Surrogate-model predictions

According to surrogate DFT-HSE06, the (As_N + Zr_Ga) complex in wurtzite GaN (space group P6_3mc) (remark: shallow levels aren't counted) has a transition level ε(+/2+) measured from the VBM of 0.03 eV.

At the surrogate DFT-HSE06 level, the (v_Al + O_i) complex in alpha-Al2O3 (remark: shallow levels aren't counted) shows a transition level ε(0/+) measured from the VBM of 1.24 eV.

According to ML-DFT-HSE06, the (Si_Ge + Cr_i) complex in rutile GeO2 (remark: shallow levels aren't counted) has a transition level ε(2+/3+) measured from the VBM of 1.35 eV.

At the ML-estimated DFT-HSE06 level, the (Cl_O + K_i) complex in monoclinic ZrO2 (space group P2_1/c) (remark: shallow levels aren't counted) shows a transition level ε(0/+) measured from the VBM of 4.76 eV.

At the ML-DFT-HSE06 level, the (Mo_In + Ni_In) complex in bixbyite In2O3 (remark: shallow levels aren't counted) shows a transition level ε(+/2+) measured from the VBM of 1.98 eV.

At the ML-predicted DFT-HSE06 level, the (F_O + Y_Hf) complex in tetragonal HfSiO4 (space group I4_1/amd) (remark: shallow levels aren't counted) shows a transition level ε(2−/0) measured from the VBM of 5.91 eV.

According to estimated DFT-HSE06, Al on Si's site next to N on O's site in alpha-quartz SiO2 (space group P3221) (remark: shallow levels aren't counted) has a transition level ε(2−/−) measured from the VBM of 5.37 eV.

According to surrogate DFT-HSE06, the (Br_O + K_i) complex in rutile (TiO2) (remark: shallow levels aren't counted) has a transition level ε(2+/4+) measured from the VBM of 0.42 eV.

According to ML-DFT-HSE06, the (Al_Ca + Se_F) complex in cubic CaF2 (space group Fm-3m) (remark: shallow levels aren't counted) has a transition level ε(+/2+) measured from the VBM of 2.94 eV.

According to ML-estimated DFT-HSE06, the (F_O + Ti_Si) complex in orthorhombic Si2N2O (space group Cmc2_1) (remark: shallow levels aren't counted) has a transition level ε(3−/2−) measured from the VBM of 6.35 eV.

According to ML-estimated DFT-HSE06, the (C_B + Sn_B) complex in hexagonal BN (remark: shallow levels aren't counted) has a transition level ε(2−/−) measured from the VBM of 5.16 eV.

At the ML-predicted DFT-HSE06 level, the (Cr_i + Ni_i) complex in o-HfO2 (space group Pca2_1) (remark: shallow levels aren't counted) shows a transition level ε(2+/3+) measured from the VBM of 2.65 eV.